Estimated by a model fitted to DFT

{"compound": "zincblende CSi", "system": "Se-Au pair (Se_Si–Au_C)", "method": "ML-HSE", "pair binding energy ((Au_C–Se_Si)⁻ from Au_C²⁻ + Se_Si⁺, positive = bound) [eV]": 3.44}
{"compound": "o-HfO₂", "space_group": "Pca2₁, orthorhombic", "system": "Be-N pair (Beᵢ–N_O)", "method": "ML-HSE", "pair binding energy ((N_O–Beᵢ)⁺ from N_O⁻ + Beᵢ²⁺, positive = bound) [eV]": 1.1}